# Output of a DFT surrogate for materials that may not exist (not first-principles results)

ML-r²SCAN+rVV10 run on Ag5Sn8Ge10Sb12Rh5 (Pmm2) finished: formation enthalpy = -0.11 eV atom⁻¹